Properties predicted by machine learning for real and hypothetical materials.

Formula; Space group; System; Theory; Remark; Result
monoclinic SrLa2Mg6GeN8 (310) surface; Cm; -; ML-r2SCAN; -; ionization potential (IP) 3.2 eV
monoclinic Ag3SbSe2S2; C2; substitutional Sn impurity at the Sb site (Sn_Sb), in the growth that favours it most; ML-r2SCAN+rVV10 with HSE06 band edges; further charges may be stable; formation energy (E_F = E_g/2) 0.4 eV
cubic ThAl2In8Ag; I-43m; -; ML-r2SCAN; -; shear modulus 15 GPa
rhombohedral Ga8Te3S5; R3m; -; ML-PBEsol; -; low-frequency dielectric constant 10